Values estimated by a neural network for materials that may not exist.

| Crystal | Symmetry | Functional | Electron effective mass [m_0] |
|---|---|---|---|
| C8H20Cl2O2S | C2/c | ML-r2SCAN+rVV10 | 2.7 |